Machine-learning estimates for possibly hypothetical materials:

[ML-r2SCAN+D3] glassy AsS (atomic ratio As:S = 41:59) (remark: a learned potential made the glass): energy of formation per atom = -0.06 eV atom⁻¹
[ML-r2SCAN] amorphous Ga61Al36Ti3 oxynitride with 9% N (remark: a learned potential made the glass): energy of formation per atom = -2.43 eV atom⁻¹
[ML-r2SCAN] glassy Al18.5La17.3Si3.5O60.7 (remark: a learned potential made the glass): energy of formation per atom = -3.39 eV atom⁻¹
[ML-r2SCAN] glassy Si–La–O–N (30 at.% Si, 5.7 at.% La, 56 at.% O and 8.4 at.% N) (remark: a learned potential made the glass): energy of formation per atom = -2.75 eV atom⁻¹
[ML-r2SCAN] glassy Ta18.7Al8.9Si4.1O68.3 (remark: a learned potential made the glass): energy of formation per atom = -2.97 eV atom⁻¹
[ML-r2SCAN] glassy Si15.7Ta10.2Y6.9O67.2 (remark: a learned potential made the glass): energy of formation per atom = -3.10 eV atom⁻¹
[ML-r2SCAN] amorphous Mg85S15 oxynitride with 34% N (remark: a learned potential made the glass): energy of formation per atom = -2.11 eV atom⁻¹
[ML-r2SCAN] amorphous Se54Sc46 oxynitride with 22% N (remark: a learned potential made the glass): energy of formation per atom = -2.11 eV atom⁻¹
[ML-r2SCAN+D3] amorphous As37Ge18S21Te24 (remark: a learned potential made the glass): energy of formation per atom = 0.02 eV atom⁻¹
[ML-r2SCAN+D3] glassy GaAsTeSe (atomic ratio Ga:As:Te:Se = 4:30:16:50) (remark: a learned potential made the glass): energy of formation per atom = -0.04 eV atom⁻¹
[ML-r2SCAN] amorphous As44Y29Al27 oxynitride with 11% N (remark: a learned potential made the glass): energy of formation per atom = -2.65 eV atom⁻¹
[ML-r2SCAN+D3] glassy GeS (atomic ratio Ge:S = 14:86) (remark: a learned potential made the glass): energy of formation per atom = -0.07 eV atom⁻¹